Task: estimate the ML-r²SCAN result for SrCa$_{2}$LaLuFe$_{2}$Nb$_{2}$As$_{2}$N$_{6}$S [I4mm, no. 107].
Answer: incompressibility 99 GPa

Q: What does ML-r2SCAN+rVV10 give for CdBAlS4 [I-4]?
A: The predicted energy band gap is 3.3 eV.

Task: estimate the ML-r²SCAN result for the (10$\bar{1}$1) face of magnesium ditantalate [P$\bar{3}$1m, no. 162].
Answer: E$_{surf}$ 0.9 J/m2

Task: estimate the ML-r²SCAN result for K$_{2}$Ba$_{5}$Nb$_{8}$O$_{26}$ [Immm, no. 71].
Answer: CBM effective mass 0.6 m_e

Task: estimate the ML model of a dielectric-dependent hybrid + spin-orbit coupling result for a β-Al$_{0.75}$Ga$_{1.25}$O$_{3}$/β-Al$_{0.5}$In$_{0.25}$Ga$_{1.25}$O$_{3}$ heterostructure on a (001) β-In$_{0.25}$Ga$_{1.75}$O$_{3}$ substrate (remark: this method failed a lab check).
Answer: conduction band offset (β-Al$_{0.5}$In$_{0.25}$Ga$_{1.25}$O$_{3}$ relative to β-Al$_{0.75}$Ga$_{1.25}$O$_{3}$) -0.4 eV

Q: What does ML-r2SCAN+rVV10 give for amorphous In24Ge20Ga7Se49 (remark: a learned potential made the glass)?
A: The energy of formation ΔE$_{f}$ is -0.4 eV/atom.

Task: estimate the ML-r²SCAN result for Fe$_{53}$Ni$_{15}$Ge$_{14}$P$_{18}$ amorphous alloy (remark: a learned potential made the glass).
Answer: energy of formation ΔE$_{f}$ -0.1 eV/atom

Task: estimate the ML-r2SCAN+rVV10 with HSE06 band edges result for Ta$_{2}$N(10$\bar{1}$0) deposited on CaPtF$_{6}$(01$\bar{1}$2) (remark: this method failed a lab check).
Answer: Φ$_{Bn}$ 1.2 eV